Surrogate-model predictions

R-3m KDyS2(10-14) on Pa-3 PtAs2(110); ML-r2SCAN+rVV10; work of separation (WoS) 0.7 J/m^2
hexagonal Cd(0001) deposited on orthorhombic PtO2(100); ML-r2SCAN+rVV10 (remark: this method failed a lab check: work of separation); work of separation (WoS) 2.4 J/m^2
orthorhombic Nb5B6(010) deposited on γ-Li3PO4(100); ML-r2SCAN+rVV10 (remark: this method failed a lab check: work of separation); work of separation (WoS) 0.7 J/m^2
TiAl(101)/LaScO3(001) stack; ML-r2SCAN+rVV10 (remark: this method failed a lab check: a work of adhesion's change between two substrates); interfacial cleavage energy 1.7 J/m^2
tetragonal TaAs(103) deposited on tetragonal CuAl2(110); ML-r2SCAN+rVV10; work of separation (WoS) 1.9 J/m^2
CsCl-type NdCd(100) deposited on rock-salt HgPo(100); ML-r2SCAN+rVV10; work of separation (WoS) 2.4 J/m^2
tetragonal Mo5Ge3(110) deposited on fcc Au(111); ML-r2SCAN+rVV10; work of separation (WoS) 3 J/m^2
orthorhombic Nb2B3(111) deposited on WC-type MoP(10-10); ML-r2SCAN+rVV10; work of separation (WoS) 3 J/m^2
cubic Cu3Au(110) deposited on rhombohedral ZnSnF6(01-12); ML-r2SCAN+rVV10 (remark: this method failed a lab check: work of separation); work of separation (WoS) 0.6 J/m^2
B27-TiB(001) deposited on cubic OsSi(100); ML-r2SCAN+rVV10 (remark: this method failed a lab check: work of separation); work of separation (WoS) 4.6 J/m^2
Fd-3m SrPd2(100) on Pm-3m ZrRh3(100); ML-r2SCAN+rVV10; work of separation (WoS) 3.2 J/m^2
fcc Cu(100) deposited on cubic CdTe(110); ML-r2SCAN+rVV10 (remark: this method failed a lab check: work of separation); work of separation (WoS) 1.2 J/m^2
kesterite Cu2ZnSnS4(100) deposited on tetragonal WO3(001); ML-r2SCAN+rVV10; work of separation (WoS) 0.4 J/m^2
cubic SrTiO3(100) deposited on zinc-blende BeTe(100); ML-r2SCAN+rVV10; work of separation (WoS) 1.8 J/m^2
Pnma Ni3B(010) on P-3m1 Sc2C(0001); ML-r2SCAN+rVV10; work of separation (WoS) 4.1 J/m^2
cubic Yb(110) deposited on orthorhombic Sc2Se3(001); ML-r2SCAN+rVV10 (remark: this method failed a lab check: work of separation); work of separation (WoS) 1.5 J/m^2
Fdd2 Y3Ge5(011) on I41/amd YSi2(001); ML-r2SCAN+rVV10; work of separation (WoS) 2 J/m^2
P-31c Ti6O(10-10) on Pm-3m Cu3Au(111); ML-r2SCAN+rVV10; work of separation (WoS) 3.4 J/m^2
Fm-3m MgSe(100) on Fm-3m CaO(100); ML-r2SCAN+rVV10; work of separation (WoS) 0.6 J/m^2
R3c BiFeO3(11-20) on I-42d CaGeN2(001); ML-r2SCAN+rVV10; work of separation (WoS) 2.6 J/m^2
C2/m Nb6C5(11-1) on P-6m2 NbN(10-11); ML-r2SCAN+rVV10; work of separation (WoS) 3.3 J/m^2
Pm-3m TiRu(100) on Fddd RuAl2(001); ML-r2SCAN+rVV10 (remark: this method failed a lab check: work of separation); work of separation (WoS) 3.9 J/m^2
cubic Si(110) deposited on tetragonal NiF2(110); ML-r2SCAN+rVV10; work of separation (WoS) 1.2 J/m^2
fcc Rh(110) deposited on pyrite-type RuTe2(110); ML-r2SCAN+rVV10 (remark: this method failed a lab check: work of separation); work of separation (WoS) 2.8 J/m^2
P-4m2 InGaP2(112) [zincblende (110)] on F-43m InP(110); ML-r2SCAN+rVV10; work of separation (WoS) 1.7 J/m^2
P63/mmc Nb2GaC(0001) on Pm-3m CuAu3(111); ML-r2SCAN+rVV10; work of separation (WoS) 3.8 J/m^2
hexagonal NdGa2(10-11) deposited on tetragonal MnAl(001); ML-r2SCAN+rVV10; work of separation (WoS) 2.9 J/m^2
α-Pt2Si(101) deposited on orthorhombic BaCO3(100); ML-r2SCAN+rVV10 (remark: this method failed a lab check: work of separation); work of separation (WoS) 0.6 J/m^2
hexagonal Mo2GaC(0001) deposited on tetragonal Ba4As2O(001); ML-r2SCAN+rVV10 (remark: this method failed a lab check: work of separation); work of separation (WoS) 1.8 J/m^2
cubic InP(110) deposited on 1:2 ordered perovskite Ba3MgNb2O9(11-20); ML-r2SCAN+rVV10; work of separation (WoS) 1 J/m^2
rock-salt TbAs(100) deposited on hexagonal Be(0001); ML-r2SCAN+rVV10; work of separation (WoS) 1.4 J/m^2
hexagonal Nb3Se4(10-10) deposited on orthorhombic FeSe2(010); ML-r2SCAN+rVV10 (remark: this method failed a lab check: work of separation); work of separation (WoS) 1.1 J/m^2